# Neural-network predictions for materials that may not exist (not calculations)

Q: What does ML-r²SCAN with HSE06 band edges give for the point defect Ta_Nb in strontium metaniobate (P-31m, No. 162) (at the chemical potential limit most favorable to the defect) (remark: further charges may be stable)?
A: The defect formation energy with EF halfway between the VBM and CBM is -0.35 eV.

Q: What does an ML model of the study of a defect (r²SCAN+rVV10, against HSE06's band edges) give for the point defect H_i in ordered Mg0.5Cd0.5P2 (Pc, No. 7) (remark: further charges may be stable)?
A: The defect formation energy E_f (EF at midgap, most favorable chemical potentials) is 1.52 eV.

Task: estimate the ML-r²SCAN with HSE06 band edges result for the point defect P_C in boron carbide (Cm, No. 8) (at the chemical potential limit most favorable to the defect) (remark: further charges may be stable).
Answer: defect formation energy with EF halfway between the VBM and CBM 2.95 eV

Q: What does ML-r²SCAN+rVV10 with HSE06 band edges give for the point defect V_Rb in ordered Rb0.5Na2.5As (P3m1, No. 156) (at the chemical potential limit most favorable to the defect) (remark: further charges may be stable)?
A: The defect formation energy with EF halfway between the VBM and CBM is 0.59 eV.

Task: estimate the ML-r²SCAN+rVV10 with HSE06 band edges result for the point defect H_i in K3NbTe4 (Pnma, No. 62) (at the chemical potential limit most favorable to the defect) (remark: further charges may be stable).
Answer: defect formation energy with EF halfway between the VBM and CBM 1.70 eV

Q: What does ML-r²SCAN with HSE06 band edges give for interstitial O in Sr2HfO4 (I4/mmm) (in the growth that favours it most) (remark: further charges may be stable)?
A: The defect formation energy with EF halfway between the VBM and CBM is 0.63 eV.

Task: estimate the ML model of the study of a defect (r²SCAN, against HSE06's band edges) result for the point defect H_i in Na6CeO5 (I4mm, No. 107) (remark: further charges may be stable).
Answer: defect formation energy E_f (EF at midgap, most favorable chemical potentials) 0.48 eV

Task: estimate the ML model of the study of a defect (r²SCAN+rVV10, against HSE06's band edges) result for the point defect Na_i in BiSb7Te12 (C2/m, No. 12) (remark: further charges may be stable).
Answer: defect formation energy E_f (EF at midgap, most favorable chemical potentials) 0.97 eV